Machine-learning estimates, not calculations

1. ZnTe, Sᵢ diffusion, singly positive: ML-estimated DFT-HSE06 migration barrier 0.71 eV
2. InP, Oᵢ diffusion, doubly negative: ML-estimated DFT-HSE06 migration barrier 1.86 eV
3. GaSb, diffusion of Ga-site Cd via Ga vacancies, doubly positive: ML-predicted DFT-HSE06 migration barrier 1.62 eV
4. cuprite Cu₂O, Pᵢ diffusion, singly negative: surrogate DFT-r2SCAN migration barrier 0.64 eV
5. ZnSe, Feᵢ diffusion, doubly positive: ML-DFT-r2SCAN migration barrier 0.64 eV
6. ZrO2 (P42/nmc), La migration by the interstitial mechanism, tetragonal, charge +3: surrogate DFT-HSE06 migration barrier 2.28 eV
7. α-quartz GeO₂, Brᵢ diffusion, triply positive: ML-predicted DFT-r2SCAN migration barrier 0.97 eV
8. Si, diffusion of Si-site Ga via Si vacancies, doubly negative: ML-predicted DFT-r2SCAN migration barrier 1.21 eV